Output of a DFT surrogate for possibly hypothetical materials (not calculations):

With ML-r2SCAN, we obtain for Ca<sub>3</sub>MgSn<sub>2</sub> (P4/mmm, No. 123) an interband contribution to ε<sub>2</sub> at 1.25 eV of 17.9.

With ML-r²SCAN+rVV10, we obtain for Th<sub>18</sub>H<sub>8</sub>N<sub>5</sub>S<sub>2</sub> (P2<sub>1</sub>/m, No. 11) an interband contribution to ε<sub>2</sub> at 1.25 eV of 34.0.

Calculations on Hf<sub>4</sub>MnCuP<sub>2</sub> (Pm, No. 6) with ML-r2SCAN yield an interband contribution to ε<sub>2</sub> at 1.25 eV of 25.4.

Calculations on Au<sub>3</sub>Ni<sub>9</sub>C<sub>2</sub>P (P-3m1, No. 164) with ML-r2SCAN yield an interband contribution to ε<sub>2</sub> at 1.25 eV of 28.6.

Calculations on MgPd (P4/mmm, No. 123) with ML-r2SCAN yield an interband contribution to ε<sub>2</sub> at 1.25 eV of 8.2.

With ML-r2SCAN, we obtain for LaIn<sub>2</sub>Ge<sub>12</sub>Ru<sub>12</sub> (C2, No. 5) an interband contribution to ε<sub>2</sub> at 1.25 eV of 18.5.

Calculations on Ti<sub>5</sub>ZnNb<sub>2</sub> (I4/mmm, No. 139) with ML-r2SCAN yield an interband contribution to ε<sub>2</sub> at 1.25 eV of 35.7.

With ML-r2SCAN, we obtain for Sm3WB (Pm-3m) an interband contribution to ε<sub>2</sub> at 1.25 eV of 29.8.

Calculations on Ca<sub>2</sub>Au<sub>3</sub>Zn (Cm, No. 8) with ML-r2SCAN yield an interband contribution to ε<sub>2</sub> at 1.25 eV of 14.9.

Calculations on MgPd14Au (Amm2) with ML-r2SCAN yield an interband contribution to ε<sub>2</sub> at 1.25 eV of 34.2.

With ML-r2SCAN, we obtain for Ca<sub>10</sub>GaNi<sub>2</sub>Ag<sub>2</sub>Au<sub>2</sub> (Pmmn, No. 59) an interband contribution to ε<sub>2</sub> at 1.25 eV of 25.6.

Calculations on Zr<sub>7</sub>Sn<sub>2</sub>C<sub>6</sub> (P6<sub>3</sub>/mcm, No. 193) with ML-r2SCAN yield an interband contribution to ε<sub>2</sub> at 1.25 eV of 22.8.

With ML-r2SCAN, we obtain for Ca<sub>2</sub>Rh<sub>4</sub>CuSb<sub>3</sub> (P-4m2, No. 115) an interband contribution to ε<sub>2</sub> at 1.25 eV of 24.6.

Calculations on ZnHf<sub>2</sub>Ga<sub>9</sub> (Pmmm, No. 47) with ML-r2SCAN yield an interband contribution to ε<sub>2</sub> at 1.25 eV of 52.1.

With ML-r2SCAN, we obtain for La<sub>2</sub>RhSnGa (P4/nmm, No. 129) an interband contribution to ε<sub>2</sub> at 1.25 eV of 24.2.

Calculations on LaSc<sub>5</sub>Ga<sub>3</sub> (P6<sub>3</sub>/mcm, No. 193) with ML-r2SCAN yield an interband contribution to ε<sub>2</sub> at 1.25 eV of 27.8.

With ML-r2SCAN, we obtain for Zr<sub>5</sub>Al<sub>4</sub> (P6<sub>3</sub>/mcm, No. 193) an interband contribution to ε<sub>2</sub> at 1.25 eV of 28.0.

With ML-r2SCAN, we obtain for YPdAs<sub>2</sub> (Pnma, No. 62) an interband contribution to ε<sub>2</sub> at 1.25 eV of 20.0.

Calculations on Y2HfZn16 (R3m) with ML-r2SCAN yield an interband contribution to ε<sub>2</sub> at 1.25 eV of 31.0.

With ML-r2SCAN, we obtain for CaCd<sub>2</sub>Cu<sub>16</sub>Ag<sub>42</sub>Rh<sub>7</sub> (I-42m, No. 121) an interband contribution to ε<sub>2</sub> at 1.25 eV of 29.0.

Calculations on BeCo<sub>4</sub>In (F-43m, No. 216) with ML-r2SCAN yield an interband contribution to ε<sub>2</sub> at 1.25 eV of 27.9.

Calculations on MgCoZnIn<sub>2</sub> (P4/mmm, No. 123) with ML-r2SCAN yield an interband contribution to ε<sub>2</sub> at 1.25 eV of 21.6.

Calculations on In<sub>2</sub>Pd<sub>2</sub>Al<sub>3</sub> (C2/m, No. 12) with ML-r2SCAN yield an interband contribution to ε<sub>2</sub> at 1.25 eV of 32.4.

With ML-r2SCAN, we obtain for BaSrAgSn<sub>3</sub> (Fmmm, No. 69) an interband contribution to ε<sub>2</sub> at 1.25 eV of 15.5.